ML-hybrid DFT (HSE06) predicts that C2H2BBrF3N (P-1, triclinic) has an estimated band gap of 5.36 eV.
ML-hybrid DFT (HSE06) gives Mg2CrVO6 (P2_1/m, monoclinic) an estimated band gap of 2.26 eV.